Surrogate-model predictions

ML-predicted r2SCAN predicts that vacancy-assisted Ni on Si sites (with V_Si) in charge state 0 in SiC (3C) has a migration barrier of 4.14 eV.